crystal	space group	case	method	remark	result
Hf2In2N	R-3m	-	ML-HSE06	-	predicted band gap 0.00 eV
R-3m LiPb(10-11) on P63/mmc BN(0001)	-	-	ML-r2SCAN+rVV10	this method failed a lab check	work of separation 0.28 J/m²
amorphous Y76Zr19In5 oxide	-	-	ML-r2SCAN with HSE06's shift	a learned potential made the glass; this method failed a lab check	predicted Tauc gap 5.05 eV
PuTa3 (001)	C2/m	-	ML-r2SCAN	-	work function 2.94 eV
Cu2HgGeS4(110) (I-42m) with a LaBi(100) (Fm-3m) overlayer	-	-	ML-r2SCAN+rVV10	this method failed a lab check	work of separation 1.00 J/m²
Y3Sb5	P4/mmm	-	ML-r2SCAN	-	shear modulus 29.9 GPa
MgCuSb4O12	P-31m	-	ML-r2SCAN	-	bulk modulus 142 GPa
KHf3CuAs2Se13 (001)	P212121	-	ML-r2SCAN	-	ionization potential 5.15 eV
SrVO3/c-BN(001) Schottky junction	-	-	ML-r2SCAN	-	interface energy -0.37 J/m²
CaAgP	P63mc	-	ML-HSE06	-	predicted band gap 0.71 eV
InAs0.125P0.875/GaAs0.5Sb0.5 on a (001) AlSb substrate	-	-	ML-HSE06 + spin-orbit coupling	this method failed a lab check	electron barrier from the first layer into the second 0.02 eV
FeLiSi	P21/m	(100) surface	ML-r2SCAN	-	work function 3.16 eV
Na2H2Se	C2/c	-	ML-r2SCAN	-	shear modulus 12.6 GPa
ML MoTe2 in contact with Al(110)	-	-	ML-r2SCAN+rVV10	-	unrelaxed work of separation 0.58 J/m²
FrBaNbS4	P21/m	(100) surface, from the bulk band edges	ML-HSE06	-	ionization potential 5.58 eV
TiTa4Nb4 (100)	I4/mmm	-	an ML model of the study of adsorption in HSE06 (starting from r2SCAN's structures)	-	adsorption energy of F by HSE06 -2.30 eV
HfSe2(0001) (P-3m1) with a ZnP2(001) (P43212) overlayer	-	-	ML-r2SCAN+rVV10	this method failed a lab check	work of separation 0.34 J/m²
CuMnSbO4	P2/m	-	ML-r2SCAN+U and HSE06	-	static dielectric constant 10.2
BaAl4InO8	I41/amd	-	ML-r2SCAN, quasi-harmonic to first order	-	mean linear thermal expansion at 300 K by r2SCAN 7.6 10⁻⁶/K
Zr	P63/mmc	single selenium impurity atom	ML-r2SCAN	-	heat of solution from its element -1.16 eV
Rb2AgNbS4 (001)	Fddd	from the bulk band edges	ML-HSE06	-	ionization potential 5.36 eV
Si0.03125Ge0.875Sn0.09375/Si0.6875Ge0.3125 on a (001) Si0.25Ge0.75 substrate	-	-	ML-HSE06 + spin-orbit coupling	this method failed a lab check	hole barrier from the first layer into the second 0.68 eV
AuAsSe	P1	(1-10) surface	ML-r2SCAN	-	surface energy 0.29 J/m2
LaCuOSe(101) (P4/nmm) with a RhSi(110) (P213) overlayer	-	-	ML-r2SCAN+rVV10	this method failed a lab check	work of separation 1.31 J/m²
Ti3Ta	Fm-3m	-	ML-PBEsol	-	resistivity at 300 K 67 μΩ cm
amorphous Hf61Zr22Al17 oxide	-	-	ML-r2SCAN	a learned potential made the glass	static dielectric constant 18.7
GeO2(10-10) (P3121)/Pb2O3(10-1) (P21/c) interface	-	-	ML-r2SCAN+rVV10 with HSE06 band edges	-	valence offset (film less substrate) -1.87 eV
ZrGeTe4(010) (Cmc21) covered by Nb5Se4(100) (I4/m)	-	-	ML-r2SCAN+rVV10 with HSE06 band edges	this method failed a lab check	electron barrier 0.36 eV
CaHfO3/SrTiO3 on a (001) LaScO3 substrate	-	-	an ML model of a dielectric-dependent hybrid + spin-orbit coupling	this method failed a lab check	electron barrier from the first layer into the second -2.52 eV
amorphous Si-Al-Y-P-O-N (cation ratio Si:Al:Y:P = 56:31:8:5, N/(N+O) = 0.06)	-	-	ML-r2SCAN with HSE06's shift	a learned potential made the glass; this method failed a lab check	predicted Tauc gap 6.20 eV
W2Ir5Cr	P-6m2	-	ML-r2SCAN	-	predicted band gap 0.00 eV
NaCuTiS3	Pnma	manganese substituting for copper	ML-HSE06	further charges may be stable	transition level above valence band (+1/0) 0.65 eV